# Properties predicted by machine learning for materials that may not exist (not first-principles results)

[ML-r²SCAN+rVV10 with HSE06 band edges] Ca3WO6 (010) [P2_1/c] with a CoPt (101) [P4/mmm] overlayer (remark: this method failed a lab check): EF − Ev at the interface = 3.6 eV
[ML-r²SCAN+rVV10 with HSE06 band edges] P4/mmm NbIr(101) on P4mm PbTiO3(210) (remark: this method failed a lab check): EF − Ev at the interface = 2.4 eV
[ML-r²SCAN+rVV10 with HSE06 band edges] Y2GeO5 (10-1) [C2/c] with an Au (111) [Fm-3m] overlayer (remark: this method failed a lab check): EF − Ev at the interface = 3.3 eV
[ML-r²SCAN+rVV10 with HSE06 band edges] Cr2O3 (0001) [R-3c] with a Co (10-10) [P6_3/mmc] overlayer (remark: this method failed a lab check): EF − Ev at the interface = 2.7 eV